Output of a DFT surrogate for materials that may not exist (not first-principles results).

crystal & symmetry & theory & remark & estimated E_g [eV] \\
\hline
tetragonal K2SnCl2F4 & I-4, No. 82 & ML-r2SCAN & - & 4.79 \\
rhombohedral Ca6SiNi4Ir2Rh2 & R-3, No. 148 & ML-r2SCAN & - & 0.00 \\
orthorhombic Ho3Ga2Si3 & Cmcm, No. 63 & ML-r2SCAN & 4f levels left out & 0.00 \\
tetragonal U2AlC2 & I4/mmm, No. 139 & ML-r²SCAN+rVV10 & - & 0.00 \\